Task: estimate the ML-r²SCAN+U result for BaPb4O8 (P-1, #2).
Answer: predicted band gap 1.2 eV

Task: estimate the ML-DFT (r2SCAN) result for AgTaMoS4 (Cmcm).
Answer: predicted band gap 0.4 eV

Q: What does ML-r²SCAN+U give for Ca5Fe3F19 (I4/m, #87)?
A: The predicted band gap is 3.7 eV.

Task: estimate the ML-r²SCAN+rVV10 result for spinel Y2MgSe4.
Answer: predicted band gap 1.7 eV

Q: What does ML-DFT (r2SCAN) give for SrLi26Ca7N14 (Cmcm)?
A: The predicted band gap is 2.1 eV.

Q: What does ML-r²SCAN+rVV10 give for CdBi2Te (R-3m)?
A: The predicted band gap is 0.0 eV.

Q: What does ML-DFT (r2SCAN) give for LiCu2Sn (P6_3/mmc, #194)?
A: The predicted band gap is 0.0 eV.

Task: estimate the ML-DFT (r2SCAN) result for ZrB3 (P6_3/mmc, #194).
Answer: predicted band gap 0.0 eV

Q: What does ML-DFT (r2SCAN) give for Sr3HfO5 (P-1, #2)?
A: The predicted band gap is 4.0 eV.

Task: estimate the ML-vdW-DF-cx result for SrBi2Te4 (P21).
Answer: predicted band gap 0.6 eV

Q: What does ML-r²SCANh give for Sr2Zr7Mn4O20 (P1, #1)?
A: The predicted band gap is 3.5 eV.

Task: estimate the ML-DFT (r2SCAN) result for FrNa2Cu3P2 (R-3m, #166).
Answer: predicted band gap 0.7 eV

Q: What does ML-r²SCAN+rVV10 give for Cu2ZnSiTeS3 (P1, #1)?
A: The predicted band gap is 1.5 eV.

Q: What does ML-DFT (r2SCAN) give for KMgOsH7 (C2, #5)?
A: The predicted band gap is 3.6 eV.

Q: What does ML-r²SCAN+D4 give for La4Bi2Te (I-42d, #122)?
A: The predicted band gap is 0.0 eV.

Q: What does ML-r²SCAN+rVV10 give for Mn4O3Se (P-43m, #215)?
A: The predicted band gap is 0.7 eV.

Task: estimate the ML-r²SCAN+rVV10 result for Rb3Al23W3O16 (Fd-3m, #227).
Answer: predicted band gap 0.0 eV

Task: estimate the ML-DFT (r2SCAN) result for Ta7Nb5 (Immm, #71).
Answer: predicted band gap 0.0 eV

Task: estimate the ML-DFT (r2SCAN) result for Ti7Zn (I4/mmm, #139).
Answer: predicted band gap 0.0 eV

Task: estimate the ML-DFT (r2SCAN) result for Sc3Fe4Si6Pd2Rh15 (P-3).
Answer: predicted band gap 0.0 eV

Q: What does ML-r²SCAN+rVV10 give for Be2Pb2GeP3 (C2, #5)?
A: The predicted band gap is 0.0 eV.

Task: estimate the ML-DFT (r2SCAN) result for SrNiMg2 (R-3m).
Answer: predicted band gap 0.0 eV

Q: What does ML-DFT (r2SCAN) give for SnCu8 (I4/mmm, #139)?
A: The predicted band gap is 0.0 eV.

Q: What does ML-DFT (r2SCAN) give for RbPaO3 (Pm-3m, #221)?
A: The predicted band gap is 3.4 eV.

Q: What does ML-r²SCAN+rVV10 give for Ac3SnSe2 (P3m1)?
A: The predicted band gap is 0.0 eV.

Q: What does ML-r²SCAN+rVV10 give for CuAuNb2Se5 (Pm)?
A: The predicted band gap is 0.0 eV.

Q: What does ML-DFT (r2SCAN) give for Cs11Na4Li6Ge12As7 (C222_1, #20)?
A: The predicted band gap is 1.0 eV.

Q: What does ML-DFT (r2SCAN) give for CsTlF2 (C2/m)?
A: The predicted band gap is 4.0 eV.

Task: estimate the ML-DFT-PBEsol result for Y6Mg2Zn7Sn4 (P-62m, #189).
Answer: predicted band gap 0.0 eV

Task: estimate the ML-r²SCAN+rVV10 result for Ge2OF4 (Cc, #9).
Answer: predicted band gap 4.4 eV

Q: What does ML-r²SCAN+U give for Sr2NiTaO6 (I4/m, #87)?
A: The predicted band gap is 0.1 eV.

Task: estimate the ML-DFT (r2SCAN) result for CsLu8V3Te2Se2 (P-4m2, #115).
Answer: predicted band gap 0.0 eV